Predictions of a model fitted to DFT for materials that may not exist

Q: What does ML-HSE give for Al$_3$FeO$_3$F$_9$ in P$\bar{6}$?
A: The predicted energy gap is 2.59 eV.

Task: estimate the ML-HSE06+D3 result for La16W2O24Se3S in Pm.
Answer: predicted energy gap 1.81 eV

Q: What does ML-HSE give for Tl$_2$Ga$_4$Te$_9$ in P4/m?
A: The predicted energy gap is 1.09 eV.

Q: What does ML-HSE give for MgScInSe4 in P3m1?
A: The predicted energy gap is 1.36 eV.

Task: estimate the ML-HSE result for Al4CeSn2GeO14 in P1.
Answer: predicted energy gap 3.24 eV

Task: estimate the ML-HSE result for C$_4$H$_{24}$Cl$_7$LuN$_4$ in Pba2.
Answer: predicted energy gap 6.81 eV

Q: What does ML-HSE give for Ga$_2$SnS$_4$ in I$\bar{4}$?
A: The predicted energy gap is 2.41 eV.

Q: What does ML-HSE give for Na$_2$W$_2$O$_7$ in Cmce?
A: The predicted energy gap is 5.38 eV.